# Learned estimates of DFT results (not first-principles results)

ZrC (100)/1L-SnS by ML-r²SCAN+rVV10 with HSE06 band edges (remark: this method failed a lab check) → electron injection barrier 1.19 eV
BaO (110)–Os (0001) interface by ML-r²SCAN+rVV10 with HSE06 band edges → electron injection barrier 0.90 eV
orthorhombic Al<sub>3</sub>ScSi (No. 71) by ML-r²SCAN → estimated energy band gap 0.00 eV
Al<sub>2</sub>O<sub>3</sub>/Ni<sub>3</sub>Pt interface by ML-r²SCAN (remark: a learned potential made the glass) → work of adhesion W<sub>ad</sub> for rigid separation 1.54 J m⁻²